ML estimates for real and hypothetical materials (not first-principles results).

ML-r2SCAN+U gives Hg2VO4 (mercury vanadium oxide) (P4122) a ΔE to next VB (same spin) of 0.00 eV. ML-r2SCAN+rVV10 gives MnPS3 (R-3) a ΔE to next VB (same spin) of 0.01 eV. ML-DFT (r2SCAN) predicts that ordered Ba0.5Ca0.5MnZnS3 (Cmcm) has a ΔE to next VB (same spin) of 0.01 eV. ML-r2SCAN+rVV10 gives KLiPuI6 (P-31c) a ΔE to next VB (same spin) of 0.00 eV. ML-r2SCAN+U+rVV10 predicts that Br20CrGd3K4Tl5 (Pmn21) has a ΔE to next VB (same spin) of 0.03 eV. ML-r2SCAN+rVV10 predicts that CuH8C2Se3Cl5 (P21) has a ΔE to next VB (same spin) of 0.01 eV. ML-DFT (r2SCAN) gives CuZnAl2GeAs3S2 (C222) a ΔE to next VB (same spin) of 0.01 eV. ML-r2SCAN+U predicts that AgCrNa3O6Se (C2) has a ΔE to next VB (same spin) of 0.33 eV. ML-r2SCAN+U predicts that NaCo2V3O10 (sodium cobalt vanadium oxide) (P-1) has a ΔE to next VB (same spin) of 0.02 eV. ML-DFT (r2SCAN) predicts that KNpO8S2 (P-1) has a ΔE to next VB (same spin) of 0.02 eV. ML-r2SCAN+U predicts that As4MnO12 (C2/c) has a ΔE to next VB (same spin) of 0.00 eV. ML-r2SCAN+U+rVV10 gives SnMn2O6 (tin manganese oxide) (C2/m) a ΔE to next VB (same spin) of 0.17 eV. ML-r2SCAN+U gives NiBaFeF6 (nickel barium iron fluoride) (P42nm) a ΔE to next VB (same spin) of 0.00 eV. ML-DFT (r2SCAN) predicts that SrCuZn2F8 (strontium copper zinc fluoride) (P-1) has a ΔE to next VB (same spin) of 0.34 eV. ML-r2SCAN+U predicts that MgFeOsCl6 (magnesium iron osmium chloride) (Pcca) has a ΔE to next VB (same spin) of 0.00 eV. ML-r2SCAN+rVV10 predicts that BiCl4Gd3O4 (Amm2) has a ΔE to next VB (same spin) of 0.12 eV.